Machine-learning estimates, not calculations

## baddeleyite-type hafnia, O_i-Li_i complex
ML-HSE results
remark: shallow levels aren't counted
charge-state transition level (−1/+1) referenced to the VBM: 2.12 eV

## Al2O3 (space group R-3c), Si migration by the vacancy mechanism, corundum, on O's site, paired with a vacancy of O, charge -2
ML-estimated r²SCAN results
migration barrier: 4.97 eV